Estimates, from a fitted model

ML-estimated band-gap energy [electron volts]
Al6Ge5Na8Se23 is 2.59
Sr0.2Ca1.8FeOsO6 is 1.17
NaGaSe2 is 2.93
Tl3BC3 is 1.26
Ni0.2Mg0.8H2O2 is 4.61
CdGaAlS4 is 3.70
Ga1.88Si0.12O3 is 5.13
BiI0.24Br0.76 is 0.22
K0.92Na0.08EuH3 (Pm-3m) is 1.93
CoSbMo4S7 is 0.36
Rb2Gd2GeSe4S2 is 2.55
CsDyCdS3 is 3.20
trigonal Mg0.95Ca0.05H2O2 (P-3m1) is 6.59
Sb2MoS6 is 1.31
Yb4TiSe4O4 is 0.88
Cs1.94Na0.06LiBiBr6 is 2.72
GdFe0.94In0.06O3 is 2.24
BaZnGeO4 is 4.89
Si0.98Ge0.02O2 is 8.50
H2VAgSe3.6O0.4 is 1.21
Sc0.12Fe3.88Cl3IO4 is 2.13
NbAlCd4O8 is 3.17
Gd3Cr3Si2O13 is 3.68
Cu2.01Zn0.83Cd0.2Sn0.98Se4 is 1.00